Estimates for ideal, clean interfaces

| Crystal | Theory | Remark | Work of separation [J/m2] |
|---|---|---|---|
| hexagonal AlTi4N3 (0001) on TaN (10-11) (P-6m2) | ML-predicted r2SCAN+rVV10 | - | 4.39 |
| tetragonal Ti5Te4 (100) on orthorhombic ZrPtGe (100) | ML-predicted r2SCAN+rVV10 | - | 1.8 |
| Pnma PdGe(011) on I4/mmm MoSi2(101) | ML-predicted r2SCAN+rVV10 | - | 2.27 |
| tetragonal TiAl (110) on tetragonal Zr2Ni (101) | ML-predicted r2SCAN+rVV10 | - | 2.99 |
| cubic MgAg (100) on cubic MgPd (110) | ML-predicted r2SCAN+rVV10 | - | 1.96 |
| cubic Al (111) on trigonal AlAsO4 (01-12) | ML-predicted r2SCAN+rVV10 | this method failed a lab check: work of separation | 1.66 |
| cubic Nb (111) on cubic HfC (100) | ML-predicted r2SCAN+rVV10 | - | 3.38 |
| I41md TaP(001) on Im-3m W(110) | ML-predicted r2SCAN+rVV10 | - | 5.76 |
| TiSi2 (111) (Fddd) on cubic La (100) | ML-predicted r2SCAN+rVV10 | - | 2.75 |
| I41/a SrMoO4(112) on P-6m2 GaSe(0001) | ML-predicted r2SCAN+rVV10 | - | 0.26 |
| cubic Th (111) on orthorhombic CaH2 (001) | ML-predicted r2SCAN+rVV10 | this method failed a lab check: work of separation | 1.4 |
| monoclinic Ir4Si5 (001) on hexagonal YbSi2 (10-11) | ML-predicted r2SCAN+rVV10 | - | 2.27 |
| Rh (001) bonded to CaMoO4 (112) | ML-predicted r2SCAN+rVV10 | this method failed a lab check: a work of adhesion's change between two substrates | 1.08 |
| rhombohedral Sr2NI (0001) on tetragonal Ba2ZnN2 (101) | ML-predicted r2SCAN+rVV10 | - | 0.3 |
| cubic Pb (100) on orthorhombic ScAlN2 (100) [wurtzite (11-20)] | ML-predicted r2SCAN+rVV10 | this method failed a lab check: work of separation | 0.86 |
| orthorhombic HfTe5 (010) on hexagonal ScTe (10-10) | ML-predicted r2SCAN+rVV10 | - | 0.5 |
| orthorhombic Ba2ZnBi2 (010) on hexagonal CdS (11-20) | ML-predicted r2SCAN+rVV10 | - | 0.92 |
| cubic C (111) on trigonal SrZn2As2 (0001) | ML-predicted r2SCAN+rVV10 | - | 0.69 |
| orthorhombic NiB (010) on cubic ScPt3 (110) | ML-predicted r2SCAN+rVV10 | - | 4.04 |
| cubic Au (110) on cubic Na (111) | ML-predicted r2SCAN+rVV10 | - | 1.88 |
| P63/mmc Nb4AlC3(0001) on P42/mnm SnO2(100) | ML-predicted r2SCAN+rVV10 | this method failed a lab check: work of separation | 4.02 |
| tetragonal Bi2O2Se (101) on orthorhombic BaSi2O5 (100) | ML-predicted r2SCAN+rVV10 | - | 0.5 |
| cubic NbC (100) on tetragonal Bi2O2Se (103) | ML-predicted r2SCAN+rVV10 | this method failed a lab check: work of separation | 1.1 |
| hexagonal C (0001) on monoclinic In2Ge2O7 (110) | ML-predicted r2SCAN+rVV10 | this method failed a lab check: work of separation | 0.28 |